Estimated by a model fitted to DFT

zinc-blende GaP (space group F-43m), Lu on Ga's site next to a vacancy of P by ML-HSE06 → binding energy (positive if they attract) (Lu_Ga(0) + v_P(+1) → Lu_Ga–v_P(+1)) 0.74 eV
wurtzite GaN (space group P63mc, hexagonal), Mg-for-Ga substitution next to a Nb-for-Ga substitution (MgGa–NbGa) by surrogate HSE06 → binding energy (positive if they attract) (Mg_Ga(-1) + Nb_Ga(+2) → Mg_Ga–Nb_Ga(+1)) 1.06 eV
α-quartz SiO2 (space group P3221, trigonal), Cd-for-Si substitution next to a Na-for-Si substitution (CdSi–NaSi) by surrogate HSE06 → binding energy (positive if they attract) (Cd_Si(-2) + Na_Si(-1) → Cd_Si–Na_Si(-3)) -0.05 eV
2H-AlN, Fe-for-Al substitution next to the Ni interstitial (Fe_Al–Ni_i) by surrogate HSE06 → binding energy (positive if they attract) (Fe_Al(0) + Ni_i(0) → Fe_Al–Ni_i(0)) 0.69 eV
monoclinic ZrO2, F-for-O substitution next to the N interstitial (F_O–N_i) by estimated HSE06 → binding energy (positive if they attract) (Fermi level at mid-gap) 0.51 eV
tungstenite (WS2) (space group P63/mmc, hexagonal), Al-for-W substitution next to a N-for-S substitution (AlW–NS) by estimated HSE06 → binding energy (positive if they attract) (Al_W(-1) + N_S(-1) → Al_W–N_S(-2)) -0.24 eV
α-Al2O3 (space group R-3c, rhombohedral), Be-for-Al substitution next to a N-for-O substitution (BeAl–NO) by surrogate HSE06 → binding energy (positive if they attract) (between neutral defects) 1.26 eV
hafnon (HfSiO4), Sn-for-Hf substitution next to an Y-for-Hf substitution (SnHf–YHf) by ML-estimated HSE06 → binding energy (positive if they attract) (Sn_Hf(-2) + Y_Hf(-1) → Sn_Hf–Y_Hf(-3)) -0.52 eV
BN (space group F-43m, cubic), Be-for-B substitution next to the vanadium interstitial by ML-HSE06 → binding energy (positive if they attract) (Fermi level at the conduction band's bottom) 0.09 eV
4H-SiC, Au-for-C substitution next to an Au-for-C substitution (AuC–AuC) by ML-estimated HSE06 → binding energy (positive if they attract) (Au_C(-1) + Au_C(0) → Au_C–Au_C(-1)) 1.36 eV
bixbyite In2O3, S-for-O substitution next to the Li interstitial (S_O–Li_i) by estimated HSE06 → binding energy (positive if they attract) (S_O(+6) + Li_i(+1) → S_O–Li_i(+7)) -1.64 eV
diamond cubic Si (space group Fd-3m, cubic), vacancy next to the Be interstitial (V_Si–Be_i) by ML-estimated HSE06 → binding energy (positive if they attract) (v_Si(0) + Be_i(+1) → v_Si–Be_i(+1)) 2.18 eV
cubic Y2O3 (space group Ia-3, cubic), Nb-for-Y substitution next to a Sn-for-Y substitution (NbY–SnY) by ML-HSE06 → binding energy (positive if they attract) (Nb_Y(0) + Sn_Y(-2) → Nb_Y–Sn_Y(-2)) 0.52 eV
quartz-type GeO2, C-for-O substitution next to a Ti-for-Ge substitution (CO–TiGe) by surrogate HSE06 → binding energy (positive if they attract) (C_O(+1) + Ti_Ge(0) → C_O–Ti_Ge(+1)) 0.48 eV
rutile (TiO2), K on Ti's site next to interstitial Fe by ML-predicted HSE06 → binding energy (positive if they attract) (K_Ti(0) + Fe_i(+3) → K_Ti–Fe_i(+3)) 0.36 eV
InGaZnO4 (space group P2/m, monoclinic), La-for-In substitution next to a Mg-for-In substitution (LaIn–MgIn), ordered arrangement of the alloy atoms by ML-estimated HSE06 → binding energy (positive if they attract) (La_In(+1) + Mg_In(0) → La_In–Mg_In(+1)) 0.37 eV